Within ML-r2SCAN with HSE06 band edges, V3Sb on Si(111), with segregated Er (remark: this method failed a lab check; 4f levels left out) is found to have an electron barrier of 0.21 eV.
Within ML-r2SCAN with HSE06 band edges, the interface between PdTe and β-Ga2O3 (100) (remark: this method failed a lab check) is found to have an electron barrier of 1.13 eV.
Within ML-r2SCAN with HSE06 band edges, the interface between ZrAl3 and ZnS (110) (remark: this method failed a lab check) is found to have an electron barrier of 1.16 eV.
the interface between Zr3In and Ge (110) was studied in ML-r2SCAN with HSE06 band edges (remark: this method failed a lab check), where its electron barrier equals 0.51 eV.